Properties predicted by machine learning (not calculations):

| Compound | Space group | System | Functional | Result |
|---|---|---|---|---|
| CoCaB14 | Imma | - | ML-r2SCAN+rVV10 | saturation magnetic polarisation J_s 0.000 T |
| Al2MnSeO8 | P2/m | at a temperature of 300 K | ML-r2SCAN+U | median τ_ph (heat carriers) 12.0 ps |